Cs₂AgScI₆ (P1̄) / ML-DFT-r2SCAN / high-frequency relative permittivity 4.22
AuAl₂N₃ (Cc) / ML-DFT-HSE06 / high-frequency relative permittivity 6.46
silver bismuth ditelluride (I4̄2d) / ML-HSE06+D3 / high-frequency relative permittivity 13.7
ordered Ba₀.₅Sr₀.₅Mg₀.₅Hg₀.₅S₂ (P1̄) / ML-DFT-r2SCAN / clamped-ion permittivity ε∞ computed with the r2SCAN functional 4.93